A fitted model's guesses for materials that may not exist (not calculations):

Compound	Symmetry	Case	Functional	Remark	Result
CaInTaO5	C2/c	-	ML-r2SCAN	-	static k value 32.5
glassy Ge17Se77Te6	-	-	ML-r²SCAN with HSE06's shift	a learned potential made the glass; this method failed a lab check	predicted Tauc bandgap Eg 1.53 eV
Cu2NiBa3	Cmcm	-	ML-r2SCAN	-	plasma frequency 2.16 eV
Nb3In2	P4/mbm	neutral Nb vacancy, Nb-rich	ML-r2SCAN	-	defect formation enthalpy ΔHf 2.02 eV
glassy 50.4Ta2O5-39.1GeO2-10.5ZnO (mol%)	-	-	ML-r²SCAN with HSE06's shift	a learned potential made the glass; this method failed a lab check	predicted Tauc bandgap Eg 4.84 eV
I41/amd Sn(101) deposited on Pnnm FeSe2(010)	-	-	ML-r²SCAN+rVV10 with HSE06 band edges	this method failed a lab check	n-type Schottky barrier height 1.34 eV
Zn12Ge5SiO24	P1	H in an interstitial position	an ML model of the study of a defect (r²SCAN, against HSE06's band edges)	further charges may be stable	defect formation energy (DFE) with EF at the center of the band gap, under defect-favoring growth conditions -0.12 eV
Os3Hf2Lu(103) slab	P4/mmm	-	ML-r2SCAN	-	surface energy 2.67 J m-2